Machine-learning estimates, not calculations

{"compound": "Fddd Sc2S3(001) on F-43m InP(110)", "method": "surrogate r2SCAN+rVV10", "work of separation [J/m²]": 0.64}
{"compound": "Au(110) on a CsH(110) substrate", "method": "surrogate r2SCAN+rVV10", "remark": "this method failed a lab check: work of separation", "work of separation [J/m²]": 1.2}
{"compound": "BeSiN2(010) on a K3P(0001) substrate", "method": "surrogate r2SCAN+rVV10", "work of separation [J/m²]": 0.69}
{"compound": "NbO(110) on a Mo2C(101) substrate", "method": "surrogate r2SCAN+rVV10", "work of separation [J/m²]": 3.52}
{"compound": "ZrB2(10-11) on a TbZn(111) substrate", "method": "surrogate r2SCAN+rVV10", "work of separation [J/m²]": 2.95}
{"compound": "Sb(0001) on Ta2B(101) (CuAl2 structure)", "method": "surrogate r2SCAN+rVV10", "remark": "this method has passed no lab check, and failed one on pairs that react", "work of separation [J/m²]": 2.36}
{"compound": "Pmmn Cu3Sn(100) on P63mc GaN(0001)B", "method": "surrogate r2SCAN+rVV10", "remark": "this method failed a lab check: work of separation", "work of separation [J/m²]": 2.2}
{"compound": "bcc W(111) on a ZnGeO3(0001) substrate", "method": "surrogate r2SCAN+rVV10", "remark": "this method failed a lab check: work of separation", "work of separation [J/m²]": 2.09}
{"compound": "I4/mcm Ta5Ge3(110) on I41/a SrMoO4(112)", "method": "surrogate r2SCAN+rVV10", "remark": "this method failed a lab check: work of separation", "work of separation [J/m²]": 1.7}
{"compound": "P63/mmc RhTe(10-10) on Pnma ScAlO3(100)", "method": "surrogate r2SCAN+rVV10", "remark": "this method failed a lab check: work of separation", "work of separation [J/m²]": 0.41}
{"compound": "Cu(100) on a CuS(0001) substrate", "method": "surrogate r2SCAN+rVV10", "work of separation [J/m²]": 1.9}
{"compound": "Pb(001) on WSi2(101)", "method": "surrogate r2SCAN+rVV10", "remark": "this method has passed no lab check, and failed one on pairs that react", "work of separation [J/m²]": 1.4}
{"compound": "P-3m1 PtTe2(0001) on Pm-3m BaMoO3(100)", "method": "surrogate r2SCAN+rVV10", "work of separation [J/m²]": 0.89}
{"compound": "Ta2O5(100) on a GaP(110) substrate", "method": "surrogate r2SCAN+rVV10", "work of separation [J/m²]": 0.38}
{"compound": "InGaAs2(112) [zincblende (110)] on a tetragonal PbTiO3(100) substrate", "method": "surrogate r2SCAN+rVV10", "work of separation [J/m²]": 0.71}
{"compound": "YB2(11-20) on a Ba2Bi2O5(10-1) substrate", "method": "surrogate r2SCAN+rVV10", "remark": "this method failed a lab check: work of separation", "work of separation [J/m²]": 1.81}
{"compound": "Co2MnSi(110) on a PrB6(111) substrate", "method": "surrogate r2SCAN+rVV10", "work of separation [J/m²]": 2.66}
{"compound": "TiTc(111) on a ZrSe2(0001) substrate", "method": "surrogate r2SCAN+rVV10", "remark": "this method failed a lab check: work of separation", "work of separation [J/m²]": 1.77}
{"compound": "Pm-3m Ti3AlN(100) on P212121 KAs(001)", "method": "surrogate r2SCAN+rVV10", "remark": "this method failed a lab check: work of separation", "work of separation [J/m²]": 0.66}
{"compound": "MoGe2(001) on a NbTe4(110) substrate", "method": "surrogate r2SCAN+rVV10", "work of separation [J/m²]": 1.47}
{"compound": "PdGe(111) on a tetragonal ZrO2(101) substrate", "method": "surrogate r2SCAN+rVV10", "remark": "this method failed a lab check: work of separation", "work of separation [J/m²]": 0.97}
{"compound": "cubic CdSe(100) on a Mg2Ge(110) substrate", "method": "surrogate r2SCAN+rVV10", "work of separation [J/m²]": 0.91}
{"compound": "CaIn2P2(0001) on a ZrGeO4(001) substrate", "method": "surrogate r2SCAN+rVV10", "work of separation [J/m²]": 1.11}
{"compound": "VP(10-10) on a Tm(0001) substrate", "method": "surrogate r2SCAN+rVV10", "work of separation [J/m²]": 3.3}
{"compound": "Cu(001) on Ta-ended Ta2N(0001) (ε-Fe2N structure)", "method": "surrogate r2SCAN+rVV10", "remark": "this method has passed no lab check, and failed one on pairs that react", "work of separation [J/m²]": 4.45}
{"compound": "Hf2Si(101) on a BaZrO3(100) substrate", "method": "surrogate r2SCAN+rVV10", "remark": "this method failed a lab check: work of separation", "work of separation [J/m²]": 1.98}
{"compound": "Na2PtO2(011) on an AlGaN2(100) [wurtzite (11-20)] substrate", "method": "surrogate r2SCAN+rVV10", "work of separation [J/m²]": 0.74}
{"compound": "ErSb(100) on a RuAl(111) substrate", "method": "surrogate r2SCAN+rVV10", "work of separation [J/m²]": 2.93}
{"compound": "MoC(10-10) on a Bi2Se3(0001) substrate", "method": "surrogate r2SCAN+rVV10", "remark": "this method failed a lab check: work of separation", "work of separation [J/m²]": 0.47}
{"compound": "NiAl(110) on a Si(100) substrate", "method": "surrogate r2SCAN+rVV10", "remark": "this method failed a lab check: work of separation", "work of separation [J/m²]": 2.61}
{"compound": "MgSe(100) on a Lu2WO6(100) substrate", "method": "surrogate r2SCAN+rVV10", "work of separation [J/m²]": 1.06}
{"compound": "ErAs(100) on a SrMg(100) substrate", "method": "surrogate r2SCAN+rVV10", "work of separation [J/m²]": 1.45}